Approximate values: calculated results with some random noise added.

Our approximate r2SCAN+rVV10 with HSE06 band edges estimate of the valence-band offset (HfS2 minus CdBr2) for monolayer CdBr2 stacked on monolayer HfS2 (remark: this method failed a lab check: barrier for holes) is about 0.95 eV.
With approximate r2SCAN+rVV10 with HSE06 band edges, the conduction-band offset (Ca3PN minus TeO2) for Pm-3m Ca3PN(100) on P41212 TeO2(101) is 1.3 eV.
The (-/2-) level relative to the valence band maximum obtained with approximate PBE0 for Ge at the Si position neighboring C at the O position in alpha-quartz silica (remark: C_O–Ge_Si can rearrange into a lower defect) is 6.00 eV.
The approximate r2SCAN+rVV10 with HSE06 band edges value of the conduction-band offset (MoS2 minus YTaO4) for YTaO4(001) [P2/c] covered by MoS2(0001) [P6_3/mmc] is about -1.23 eV.
The metastable (-/2-) level's depth below the conduction band minimum obtained with approximate HSE06 for F at the O position neighboring C at the Al position in α-alumina (remark: C_Al–F_O can rearrange into a lower defect) is 2.75 eV.
Based on approximate LDA (Quantum ESPRESSO, on a learned potential's structure), the ΔE_seg per defect for the S-segregated Σ5(210) boundary in Mo (interstitial position 1) is estimated at about -2.5 eV.
Question: For Y at the La position neighboring Y at the La position in hexagonal lanthanum oxide (P-3m1, No. 164), what is the association energy for neutral defects (energy cost of separating the pair) in approximate HSE06? Answer: about 0.25 eV.
The approximate r2SCAN (VASP, on a learned potential's structure, cutoff ev: 450, mesh ang: 32) functional places the ΔE_seg per defect for a Σ17(530) copper grain boundary with oxygen segregated to interstitial site 1 at -1.07 eV.
Modelling H in an interstitial position neighboring Ga at the Zn position in wurtzite zinc oxide (remark: at or just beyond a band edge in HSE06) with approximate r2SCAN, one finds that the (2+/0) level relative to the valence band maximum is about 1.8 eV.
